Estimates for ideal, clean interfaces

TiSi2 (010) [Cmcm] on top of ZrO2 (100) [Pca21] by estimated r2SCAN+rVV10 (remark: this method failed a lab check: work of separation) => work of separation 2.41 J/m²
Ca (111) [Fm-3m] on top of BiInO3 (100) [Pna21] by estimated r2SCAN+rVV10 (remark: this method failed a lab check: work of separation) => work of separation 2.84 J/m²
Ta2N (10-10) [P-31m] on top of Ni3Si (110) [Pm-3m] by estimated r2SCAN+rVV10 => work of separation 4.36 J/m²
rutile-type SnO2 (100)–Ir (111) interface by estimated r2SCAN+rVV10 (remark: this method failed a lab check: a work of adhesion's change between two substrates) => work of separation 1.58 J/m²
Pt3Ge (101) [I4/mcm] on top of CaMg2Bi2 (0001) [P-3m1] by estimated r2SCAN+rVV10 (remark: this method failed a lab check: work of separation) => work of separation 1.82 J/m²
CuZn(110) on BaO(110) (rock salt structure) by estimated r2SCAN+rVV10 (remark: this method failed a lab check: a work of adhesion's change between two substrates) => work of separation 1.43 J/m²
YCu5 (11-21) [P6/mmm] on top of Sb (01-15) [R-3m] by estimated r2SCAN+rVV10 => work of separation 2 J/m²
ThSe (100) [Fm-3m] on top of TiIr3 (110) [Pm-3m] by estimated r2SCAN+rVV10 => work of separation 3.39 J/m²